Calculated results with some random noise added

{"formula": "cubic magnesia", "sg": "Fm-3m", "case": "interstitial Ti (Ti_{i}) diffusion, rock-salt, q = +4", "xc": "approximate r²SCAN", "remark": "In r2SCAN another form that isn't compact lies up to 0.3 eV below the one that the barrier counts from", "migration barrier in all three dimensions [eV]": 2.31}
{"formula": "monoclinic gallia", "case": "Al atom occupying a Ga lattice site adjacent to a Fe atom occupying a Ga lattice site", "xc": "approximate HSE06", "(+/0) donor level above the valence band [eV]": 1.09}
{"formula": "cubic diamond (carbon)", "case": "substitutional P atom adjacent to a substitutional S atom", "xc": "approximate HSE06", "remark": "P_C–S_C(+3) may not be converged", "E_bind (energy cost of separating the pair) for P_{C}⁺ + S_{C}²⁺ ⇌ (P_{C}-S_{C})³⁺ [eV]": -3.06}
{"formula": "diamond cubic elemental silicon", "sg": "Fd-3m", "case": "substitutional Ga atom adjacent to a substitutional Ga atom", "xc": "approximate HSE06", "E_bind (energy cost of separating the pair) for p-type limit, E_F = E_v [eV]": 0.94}
{"formula": "α-aluminium oxide", "sg": "R-3c", "case": "C atom occupying an O lattice site adjacent to a Hf atom occupying an Al lattice site", "xc": "approximate HSE06", "remark": "C_O–Hf_Al(+4) may not be converged; the host may rearrange around C_O–Hf_Al(+4)", "(4+/3+) transition level below the conduction band [eV]": 6.68}
{"formula": "monoclinic zirconium oxide", "case": "Mg atom occupying a Zr lattice site adjacent to a Nb atom occupying a Zr lattice site", "xc": "approximate HSE06", "E_bind (energy cost of separating the pair) for Mg_{Zr}²⁻ + Nb_{Zr}⁻ ⇌ (Mg_{Zr}-Nb_{Zr})³⁻ [eV]": -0.11}
{"formula": "monoclinic HfO2", "sg": "P21/c", "case": "Al on Hf's site next to In on Hf's site", "xc": "approximate HSE06", "remark": "the host may rearrange around Al_Hf–In_Hf(+1); a lower state of Al_Hf–In_Hf(+1) may be missing; the host may rearrange around Al_Hf–In_Hf(0)", "(+/0) donor level above the valence band [eV]": 0.39}
{"formula": "4H-carborundum", "case": "B atom occupying a Si lattice site adjacent to a P atom occupying a Si lattice site", "xc": "approximate HSE06", "E_bind (energy cost of separating the pair) for neutral defects [eV]": 3.09}
{"formula": "low quartz (silicon dioxide)", "case": "Ga atom occupying a Si lattice site adjacent to a S atom occupying an O lattice site", "xc": "approximate HSE06", "E_bind (energy cost of separating the pair) for Ga_{Si}⁻ + S_{O}⁺ ⇌ (Ga_{Si}-S_{O})⁰ [eV]": 2.29}
{"formula": "TaN", "sg": "P-6m2", "case": "O migration by the vacancy mechanism, WC-type, on N's site, paired with a vacancy of N", "xc": "approximate r²SCAN", "migration barrier within the (0 0 1) plane [eV]": 3.91}
{"formula": "wurtzite gallium(III) nitride", "case": "C atom occupying a Ga lattice site adjacent to a C atom occupying a Ga lattice site", "xc": "approximate HSE06", "E_bind (energy cost of separating the pair) for C_{Ga}⁺ + C_{Ga}⁺ ⇌ (C_{Ga}-C_{Ga})²⁺ [eV]": 0.73}
{"formula": "wurtzite aluminium nitride", "sg": "P63mc", "case": "Hf atom occupying an Al lattice site adjacent to an interstitial H atom", "xc": "approximate HSE06", "E_bind (energy cost of separating the pair) for Hf_{Al}⁰ + H_{i}⁻ ⇌ (Hf_{Al}-H_{i})⁻ [eV]": 0.2}
{"formula": "monoclinic hafnium zirconate", "sg": "Pc", "case": "W atom occupying a Hf lattice site adjacent to a Hf monovacancy, compositionally ordered alloy", "xc": "approximate HSE06", "remark": "W_Hf–v_Hf can rearrange into a lower defect; v_Hf can rearrange into a lower defect; a level of W_Hf–v_Hf may be missing", "E_bind (energy cost of separating the pair) for E_F = E_v + E_g/2 [eV]": 2.02}
{"formula": "alpha-SnO", "sg": "P4/nmm", "case": "K on Sn's site next to Na on Sn's site", "xc": "approximate HSE06", "E_bind (energy cost of separating the pair) for K_{Sn}⁻ + Na_{Sn}⁻ ⇌ (K_{Sn}-Na_{Sn})²⁻ [eV]": -0.19}
{"formula": "AlAs", "sg": "F-43m", "case": "B migration by the vacancy mechanism, zinc-blende, on Al's site, paired with a vacancy of Al, charge -3", "xc": "approximate r²SCAN", "remark": "The lowest form's or the saddle's largest moves, in the smaller cell and then in HSE06, add up to over 0.8 Å, so HSE06's value is less sure", "migration barrier in all three dimensions [eV]": 2.49}